Estimates, from a fitted model

# ML-estimated polycrystalline bulk modulus [GPa]; ML-estimated Debye temperature [K]; ML-estimated thermal conductivity κ [W/(m K)]; ML-estimated formation enthalpy [eV/atom]; ML-estimated atomic volume Ω [Å³ per atom]
Ni3As2Pd3S11, 49.1, 270, 3.43, -0.38, 18.9
Si(Mo3Se4)2, 53, 210, 1.72, -0.57, 21
Ca2MnF6, 80, 450, 2.75, -3.8, 13.3
MgZn2P2 (#164), 72, 390, 3.55, -0.55, 17.8
Si2Ru, 199, 600, 16.8, -0.50, 13.8
Zn0.03Cd0.97S (#186), 61, 220, 8.7, -0.79, 25
SrFe2(GeO4)2, 85, 400, 3.06, -2.1, 13.6
Gd7C3, 53, 220, 4.62, -0.38, 24
RuAsTe (#71), 120, 380, 9.0, -0.41, 19.4
Mn0.9Ca0.1N2O6, 27.8, 260, 1.90, -0.74, 12.5
C2/c H2MgSeO5, 47.7, 440, 2.70, -1.5, 10.6
BaCd2Pd2Ge2 (#166), 73, 230, 17.9, -0.55, 21
HoBi5, 45.0, 120, 11.6, -0.34, 31
GaN2, 227, 700, 34.8, -0.08, 9.4
Cs2CuH4O4, 23.2, 210, 1.26, -1.3, 15.0
Zr1.9Nb0.1AlC, 129, 510, 23.7, -0.77, 16.9
MnPdPbSO7, 51, 270, 2.28, -1.4, 13.6
GdSiSe, 71, 290, 4.83, -1.4, 23
K(OsSb3)4 (#204), 100, 250, 2.45, -0.16, 24
Mn2GaC (#194), 145, 480, 16.4, -0.15, 11.5
LaTl3O3, 32.2, 160, 1.05, -1.7, 21
La2BiCr9, 93, 300, 3.86, 0.00, 17.2
Ca3Zn9N8, 128, 510, 5.9, -0.46, 12.3
B2ZnH8, 12.9, 300, 2.82, -0.03, 10.4